Approximate values from a learned model for real and hypothetical materials (not simulated directly)

LaMg2Au2Sn2 (R-3m) by ML-r2SCAN → imaginary dielectric function ε2 (interband only) at 5 eV 6.06
Mn3S4 (Pmm2) by ML-r2SCAN → imaginary dielectric function ε2 (interband only) at 5 eV 6.74
Ba2Al3In3RuPt (Pmm2) by ML-r2SCAN → imaginary dielectric function ε2 (interband only) at 5 eV 5.95
MgCuAl4 (Cmcm) by ML-r2SCAN → imaginary dielectric function ε2 (interband only) at 5 eV 2.88
Ti4B3As (P63/mmc) by ML-r2SCAN → imaginary dielectric function ε2 (interband only) at 5 eV 10.5
Y3Mg9Zn4Ga4 (Cmcm) by ML-r2SCAN → imaginary dielectric function ε2 (interband only) at 5 eV 4.26
YMoSi3 (Immm) by ML-r2SCAN → imaginary dielectric function ε2 (interband only) at 5 eV 12.6
Sc5Ir4Ga (P4/mmm) by ML-r2SCAN → imaginary dielectric function ε2 (interband only) at 5 eV 16.5
LaCoGaGe2 (I-4m2) by ML-r2SCAN → imaginary dielectric function ε2 (interband only) at 5 eV 11.1
Cu3Au2Al4 (C2/m) by ML-r2SCAN → imaginary dielectric function ε2 (interband only) at 5 eV 5.41
TiAg4V5 (I-42m) by ML-r2SCAN → imaginary dielectric function ε2 (interband only) at 5 eV 6.30
Tb2Al2BiS2 (Cmcm) by ML-r2SCAN+rVV10 → imaginary dielectric function ε2 (interband only) at 5 eV 8.27
CuHfSnS4 (Imma) by ML-r2SCAN → imaginary dielectric function ε2 (interband only) at 5 eV 8.17
Sr6Au3P (P21/c) by ML-r2SCAN → imaginary dielectric function ε2 (interband only) at 5 eV 4.25
Ti4MoPd3 (P4/mmm) by ML-r2SCAN → imaginary dielectric function ε2 (interband only) at 5 eV 10.8
CaY2MgIr (P4/mmm) by ML-r2SCAN → imaginary dielectric function ε2 (interband only) at 5 eV 4.75
MnBe3 (Pm-3m) by ML-r2SCAN → imaginary dielectric function ε2 (interband only) at 5 eV 9.3
Zr2Ir6B (Fm-3m) by ML-r2SCAN → imaginary dielectric function ε2 (interband only) at 5 eV 13.7
SrMgZn3 (P4_2/mmc) by ML-r2SCAN → imaginary dielectric function ε2 (interband only) at 5 eV 3.06
Ba4PtCu3 (Pmm2) by ML-r2SCAN → imaginary dielectric function ε2 (interband only) at 5 eV 3.27
Ba2Pt7Ga12 (P-6) by ML-r2SCAN → imaginary dielectric function ε2 (interband only) at 5 eV 7.45
La3Ga21Bi2As4 (R-3m) by ML-r2SCAN → imaginary dielectric function ε2 (interband only) at 5 eV 5.92
YTiPd4Al2 (R-3m) by ML-r2SCAN → imaginary dielectric function ε2 (interband only) at 5 eV 8.16
YIr4Ga6 (P-6m2) by ML-r2SCAN → imaginary dielectric function ε2 (interband only) at 5 eV 8.16
Rh3Ga2Ag (Cmmm) by ML-r2SCAN → imaginary dielectric function ε2 (interband only) at 5 eV 5.47
Lu4Hf8Ir9Os3 (Cm) by ML-r2SCAN → imaginary dielectric function ε2 (interband only) at 5 eV 12.8
SrTiZn4 (Cm) by ML-r2SCAN → imaginary dielectric function ε2 (interband only) at 5 eV 6.53
ScRuInGa (Pmmm) by ML-r2SCAN → imaginary dielectric function ε2 (interband only) at 5 eV 11.1
Gd3MgZn6Pd2 (P4/mmm) by ML-r2SCAN → imaginary dielectric function ε2 (interband only) at 5 eV 6.63
Mg8CaGe2 (C2/m) by ML-r2SCAN → imaginary dielectric function ε2 (interband only) at 5 eV 2.58
MgV5Pd6 (Immm) by ML-r2SCAN → imaginary dielectric function ε2 (interband only) at 5 eV 7.56
Mn3InN (Pm-3m) by ML-r2SCAN → imaginary dielectric function ε2 (interband only) at 5 eV 8.9